Machine-learning estimates, not calculations

crystal & method & remark & result \\
\hline
Fd-3m La2Hf2O7(110) on F-43m TiNiSn(110) & ML-r2SCAN+rVV10 & - & ideal work of separation (W$_{sep}$) 1.19 J/m^2 \\
YNi$_2$(111) deposited on CaGa$_4$O$_7$(20$\bar{1}$) & ML-r2SCAN+rVV10 & this method failed a lab check: work of separation & ideal work of separation (W$_{sep}$) 3.4 J/m^2 \\
Ni$_3$C(01$\bar{1}$2) deposited on YVO$_4$(110) & ML-r2SCAN+rVV10 & this method failed a lab check: work of separation & ideal work of separation (W$_{sep}$) 1.27 J/m^2 \\
Ti$_3$AlC(100) deposited on LaBi(100) & ML-r2SCAN+rVV10 & - & ideal work of separation (W$_{sep}$) 1.54 J/m^2 \\
Pt(111) on B-ended ZrB2(0001) (aluminium diboride structure) & ML-r2SCAN+rVV10 & this method has passed no lab check, and failed one on pairs that react & separation work 4.69 J/m^2 \\
AgCl(110) deposited on OsAs$_2$(010) & ML-r2SCAN+rVV10 & - & ideal work of separation (W$_{sep}$) 1.21 J/m^2 \\
InTe(111) deposited on PrCd(100) & ML-r2SCAN+rVV10 & - & ideal work of separation (W$_{sep}$) 2.26 J/m^2 \\
Ca$_2$AsI(10$\bar{1}$4) deposited on K$_3$AuO(110) & ML-r2SCAN+rVV10 & - & ideal work of separation (W$_{sep}$) 0.51 J/m^2 \\
PrCd(111) deposited on Na$_2$S(111) & ML-r2SCAN+rVV10 & this method failed a lab check: work of separation & ideal work of separation (W$_{sep}$) 0.72 J/m^2 \\
P63/mmc Ti2GaC(0001) on I41md TaP(103) & ML-r2SCAN+rVV10 & - & ideal work of separation (W$_{sep}$) 4.27 J/m^2 \\
PtGe(001) deposited on AgCl(100) & ML-r2SCAN+rVV10 & this method failed a lab check: work of separation & ideal work of separation (W$_{sep}$) 0.97 J/m^2 \\
I4/mmm WSi2(001) on R-3m Ba2PCl(10-14) & ML-r2SCAN+rVV10 & this method failed a lab check: work of separation & ideal work of separation (W$_{sep}$) 1.32 J/m^2 \\
TaAs$_2$(20$\bar{1}$) deposited on Na(110) & ML-r2SCAN+rVV10 & - & ideal work of separation (W$_{sep}$) 1.47 J/m^2 \\
TiB(210) deposited on RbNdSe$_2$(10$\bar{1}$4) & ML-r2SCAN+rVV10 & this method failed a lab check: work of separation & ideal work of separation (W$_{sep}$) 1.24 J/m^2 \\
NiAs(10$\bar{1}$0) deposited on Ba$_3$P$_2$O$_8$(0001) & ML-r2SCAN+rVV10 & this method failed a lab check: work of separation & ideal work of separation (W$_{sep}$) 0.36 J/m^2 \\
Pnma Co2Si(101) on Pm-3m HoRh(110) & ML-r2SCAN+rVV10 & - & ideal work of separation (W$_{sep}$) 3.63 J/m^2 \\